Approximate values from a learned model for possibly hypothetical materials (not simulated directly).

rhombohedral MnSnTaS4 (R3m, No. 160) was studied in ML-r2SCAN+rVV10, where its plasma frequency equals 2.16 eV.
monoclinic Ti11Cu7Sn14Au4C3 (Cm, No. 8) was studied in ML-DFT-r2SCAN, where its plasma frequency equals 2.07 eV.